Estimates, from a fitted model

# ML-estimated band gap [eV]; ML-estimated dielectric constant
Eu3Ge2S8Au2 = 2.12 12.0
Ca0.16Pb3.84SBr6 = 2.76 39.3
Cs2Cd3I8 = 3.29 7.9
InCr2O4 = 2.24 11.4
Rb4BiAs3Se7 = 1.08 15.5
La3InS3.6Se2.4 = 1.77 19.4
Ho2Re2O7 (Fd-3m) = 0.84 17.6
MgCd2ZnTe4 = 2.05 9.5